A fitted model's guesses for known or invented materials

## CeO_x-inserted amorphous SiO2/HfO2
ML-r2SCAN results
remark: a learned potential made the glass; this method failed a lab check; the HfO2 is largely crystalline
threshold-voltage change (ΔVTH): -0.49 V

## amorphous SiO2/HfO2 with a mixed-oxide dipole layer (75% Dy, 25% Sm)
ML-r2SCAN results
remark: a learned potential made the glass; this method failed a lab check; the HfO2 is largely crystalline
threshold-voltage change (ΔVTH): -0.41 V

## amorphous SiO2/HfO2 with a mixed-oxide dipole layer (75% Po, 25% Ho)
ML-r2SCAN results
remark: a learned potential made the glass; this method failed a lab check; the HfO2 is largely crystalline
threshold-voltage change (ΔVTH): -0.78 V

## amorphous SiO2/HfO2 with a mixed-oxide dipole layer (50% Be, 50% Ga)
ML-r2SCAN results
remark: a learned potential made the glass; this method failed a lab check; the HfO2 is largely crystalline
threshold-voltage change (ΔVTH): 0.13 V

## amorphous SiO2/HfO2 with an oxide layer of 50% Ba and 50% Te
ML-r2SCAN results
remark: a learned potential made the glass; this method failed a lab check; the HfO2 is largely crystalline
threshold-voltage change (ΔVTH): -1.04 V

## TmO_x-inserted amorphous SiO2/HfO2
ML-r2SCAN results
remark: a learned potential made the glass; this method failed a lab check; the HfO2 is largely crystalline
threshold-voltage change (ΔVTH): -0.24 V

## amorphous SiO2/HfO2 with an oxide layer of Ag
ML-r2SCAN results
remark: a learned potential made the glass; this method failed a lab check; the HfO2 is largely crystalline
threshold-voltage change (ΔVTH): -0.95 V

## amorphous SiO2/HfO2 with an oxide layer of 75% Ce and 25% Ta
ML-r2SCAN results
remark: a learned potential made the glass; this method failed a lab check; the HfO2 is largely crystalline
threshold-voltage change (ΔVTH): -0.47 V

## amorphous SiO2/HfO2 with an oxide layer of Pa, at 10.9×10¹⁴ cations/cm²
ML-r2SCAN results
remark: a learned potential made the glass; this method failed a lab check; the HfO2 is largely crystalline
threshold-voltage change (ΔVTH): -0.21 V

## amorphous SiO2/HfO2 with a mixed-oxide dipole layer (75% Li, 25% Nb)
ML-r2SCAN results
remark: a learned potential made the glass; this method failed a lab check; the HfO2 is largely crystalline
threshold-voltage change (ΔVTH): -0.80 V

## amorphous SiO2/HfO2 with an oxide layer of 75% Ti and 25% Al
ML-r2SCAN results
remark: a learned potential made the glass; this method failed a lab check; the HfO2 is largely crystalline
threshold-voltage change (ΔVTH): 0.01 V

## amorphous SiO2/HfO2 with a mixed-oxide dipole layer (75% Gd, 25% Hg)
ML-r2SCAN results
remark: a learned potential made the glass; this method failed a lab check; the HfO2 is largely crystalline
threshold-voltage change (ΔVTH): -0.69 V

## amorphous SiO2/HfO2 with an oxide layer of 75% Ca and 25% Ce
ML-r2SCAN results
remark: a learned potential made the glass; this method failed a lab check; the HfO2 is largely crystalline
threshold-voltage change (ΔVTH): -0.75 V

## amorphous SiO2/HfO2 with a mixed-oxide dipole layer (75% Bi, 25% Ce)
ML-r2SCAN results
remark: a learned potential made the glass; this method failed a lab check; the HfO2 is largely crystalline
threshold-voltage change (ΔVTH): -0.64 V

## amorphous SiO2/HfO2 with an oxide layer of 50% Ba and 50% V, at 3.6×10¹⁴ cations/cm²
ML-r2SCAN results
remark: a learned potential made the glass; this method failed a lab check; the HfO2 is largely crystalline
threshold-voltage change (ΔVTH): -0.77 V

## amorphous SiO2/HfO2 with an oxide layer of 50% Ba and 50% Zr, at 10.9×10¹⁴ cations/cm²
ML-r2SCAN results
remark: a learned potential made the glass; this method failed a lab check; the HfO2 is largely crystalline
threshold-voltage change (ΔVTH): -0.86 V